| formula | space group | case | functional | remark | result |
|---|---|---|---|---|---|
| V2ZnCoRh3O2 | Pmm2 | - | ML-r2SCAN | - | E_form -0.9 eV per atom |
| film of Ir2P (110) on SrCeN2 (10-14) | - | - | ML-r2SCAN+rVV10 with HSE06 band edges | this method failed a lab check | n-SBH 0.7 eV |
| Ca2SiO4 (010) on top of NiF2 (110), coincidence cell 2 | - | - | ML-r2SCAN+rVV10 | this method failed a lab check | work of interfacial separation 1.4 J/m² |
| BaSr2Cr4Fe2Pd15 | I4/mmm | - | ML-r2SCAN | - | plasma frequency 2.4 eV |
| film of Lu3Zn on a-SiO2 | - | - | ML-r2SCAN | a learned potential made the glass; this method failed a lab check | effective work function (EWF) 3.4 eV |
| film of Pt3Cd on a-SiO2 | - | - | ML-r2SCAN | a learned potential made the glass | ideal work of separation with unrelaxed surfaces 0.4 J/m² |
| amorphous B64Ba19Si17 oxide | - | - | ML-r2SCAN+rVV10 | a learned potential made the glass | density (d) 3.1 g/cc |
| LaAl0.25Lu0.75O3/La0.5Bi0.5ScO3 heterojunction on a (001) K0.5Ag0.5SbO3 substrate | - | - | an ML model of a dielectric-dependent hybrid + spin-orbit coupling | this method failed a lab check | VBM of the first layer relative to the second layer -0.4 eV |
| (1 0 0)-oriented Cs4K3RbGe8O12 surface | P4 | - | ML-r2SCAN | - | surface energy γ 0.3 J/m² |
| Tl14Ni3Hg4Ir8 intermetallic | Pnma | - | ML-r2SCAN | - | estimated band gap 0.0 eV |
| Mg3Mn2Ni4As3O18 | R-3 | - | ML-r2SCAN+U | - | E_form -1.9 eV per atom |
| SrGe2O5 | Cmce | (110) surface | ML-r2SCAN+rVV10 | - | E_vac − E_VBM 6.7 eV |
| barium ruthenium boride (BaRu2B2) | Fddd | (0 0 1) slab | ML-r2SCAN | - | vacuum work function 2.4 eV |
| (0 1 0)-oriented magnesium tantalate surface | Pbcn | from the bulk band edges | ML-r2SCAN+U | - | E_vac − E_VBM 8.0 eV |
| strontium orthotitanate | I4/mmm | oxygen-site nitrogen (N_O) | ML-HSE06 | further charges may be stable | trap level Et − Ev (+/0) 1.4 eV |
| Ca3MgAl4AgSb3Pd4 | P4mm | - | ML-r2SCAN | - | plasma frequency 4.0 eV |